A fitted model's guesses for known or invented materials (not calculations).

Formula	Theory	Remark	Electron barrier from the first layer into the second [eV]
In0.75Al0.125Ga0.125P/MgS heterojunction grown on ZnS(001)	ML-HSE06 + spin-orbit coupling	this method failed a lab check	0.47
Zn0.875Cd0.125S0.375Se0.625/Mg0.625Cd0.375S heterojunction grown on Si0.46875Ge0.53125(001)	ML-HSE06 + spin-orbit coupling	this method failed a lab check	0.02
Si/In0.4375Al0.5625As0.1875P0.8125 on GaAs(001)	ML-HSE06 + spin-orbit coupling	this method failed a lab check	0.66
GaSb0.3125As0.6875/InP0.625As0.375 heterojunction grown on In0.625Al0.375As(001)	ML-HSE06 + spin-orbit coupling	this method failed a lab check	-0.13
In0.4375Al0.5625As0.75Sb0.25/Zn0.375Cd0.25Mg0.375Se heterojunction grown on InP(001)	ML-HSE06 + spin-orbit coupling	this method failed a lab check	-0.17
In0.125Al0.875As0.4375P0.5625/GaAs heterojunction grown on AlP0.75Sb0.25(001)	ML-HSE06 + spin-orbit coupling	this method failed a lab check	0.07
AlSb/GaAs0.3125Sb0.6875 on Hg0.3125Cd0.6875Se(110)	ML-HSE06 + spin-orbit coupling	this method failed a lab check	-0.91
InP0.4375As0.5625/In0.125Al0.75Ga0.125Sb heterojunction grown on In0.125Al0.875Sb(001)	ML-HSE06 + spin-orbit coupling	this method failed a lab check	1.30
AlAs/Al0.25Ga0.75As0.875P0.125 heterojunction grown on Ge(110)	ML-HSE06 + spin-orbit coupling	this method failed a lab check	0.14
In0.5Al0.3125Ga0.1875As/Al0.6875In0.3125As heterojunction grown on InP(001)	ML-HSE06 + spin-orbit coupling	this method failed a lab check	0.48
ZnS0.875Te0.125/Zn0.6875Mg0.3125Se on ZnSe(001)	ML-HSE06 + spin-orbit coupling	this method failed a lab check	-0.03
Hg0.375Zn0.625S0.625Se0.375/Zn0.4375Mg0.5625S0.6875Te0.3125 heterojunction grown on ZnSe(001)	ML-HSE06 + spin-orbit coupling	this method failed a lab check	1.19
In0.8125Al0.1875As0.5P0.5/Ga0.625Al0.375P heterojunction grown on GaAs(110)	ML-HSE06 + spin-orbit coupling	this method failed a lab check	0.24
Hg0.6875Zn0.3125S0.0625Te0.9375/Mg0.6875Zn0.3125Te heterojunction grown on CdTe(110)	ML-HSE06 + spin-orbit coupling	this method failed a lab check	1.51
Ge/AlP0.8125As0.1875 heterojunction grown on In0.375Al0.625As(001)	ML-HSE06 + spin-orbit coupling	this method failed a lab check	-0.08
Al0.1875Ga0.8125P0.875Sb0.125/Al0.1875In0.8125As heterojunction grown on GaAs0.25P0.75(001)	ML-HSE06 + spin-orbit coupling	this method failed a lab check	-0.57
GaP0.0625As0.9375/AlP0.5625As0.4375 heterojunction grown on GaAs(001)	ML-HSE06 + spin-orbit coupling	this method failed a lab check	-0.20
AlSb0.625As0.375/Al0.1875Ga0.8125As0.6875Sb0.3125 heterojunction grown on ZnSe(001)	ML-HSE06 + spin-orbit coupling	this method failed a lab check	0.24
GaN/In0.125Al0.375Ga0.5N heterojunction grown on ZnO(0001)	ML-HSE06 + spin-orbit coupling	this method failed a lab check	0.09
Ga0.5In0.5P/Zn0.8125Mg0.1875S0.375Se0.625 heterojunction grown on GaAs(001)	ML-HSE06 + spin-orbit coupling	this method failed a lab check	0.04
In0.4375Al0.1875Ga0.375P/Hg0.375Zn0.5Cd0.125S heterojunction grown on GaAs(001)	ML-HSE06 + spin-orbit coupling	this method failed a lab check	-0.94
Zn0.125Cd0.875S0.25Se0.75/In0.8125Al0.1875As0.9375P0.0625 heterojunction grown on InAs(001)	ML-HSE06 + spin-orbit coupling	this method failed a lab check	-0.06
Zn0.1875Cd0.8125S0.9375Se0.0625/InAs on InP(001)	ML-HSE06 + spin-orbit coupling	this method failed a lab check	-0.38
Ge/Si0.46875Ge0.40625Sn0.125 heterojunction grown on GaAs0.1875P0.8125(001)	ML-HSE06 + spin-orbit coupling	this method failed a lab check	-0.38
Cd0.4375Zn0.5625Se/HgSe heterojunction grown on GaAs0.125Sb0.875(001)	ML-HSE06 + spin-orbit coupling	this method failed a lab check	-1.14
In0.1875Ga0.8125As0.3125Sb0.6875/In0.9375Al0.0625As0.9375Sb0.0625 on In0.125Al0.875Sb(001)	ML-HSE06 + spin-orbit coupling	this method failed a lab check	-0.35
CdSe0.5625S0.4375/GaSb0.9375As0.0625 heterojunction grown on InP(001)	ML-HSE06 + spin-orbit coupling	this method failed a lab check	0.81
Zn0.5Hg0.5Se/In0.25Ga0.75P0.5Sb0.5 heterojunction grown on Ge(110)	ML-HSE06 + spin-orbit coupling	this method failed a lab check	0.77
Ge/Ge0.46875Si0.53125 heterojunction grown on In0.1875Al0.8125As(001)	ML-HSE06 + spin-orbit coupling	this method failed a lab check	-0.26
AlP0.5625As0.4375/Ga0.625Al0.375P heterojunction grown on Al0.875Ga0.125P(110)	ML-HSE06 + spin-orbit coupling	this method failed a lab check	0.39
In0.0625Al0.4375Ga0.5N/GaN heterojunction grown on ZnO(0001)	ML-HSE06 + spin-orbit coupling	this method failed a lab check	-0.32
In0.125Ga0.875As0.125Sb0.875/In0.5Al0.5As0.4375Sb0.5625 heterojunction grown on GaSb(001)	ML-HSE06 + spin-orbit coupling	this method failed a lab check	0.21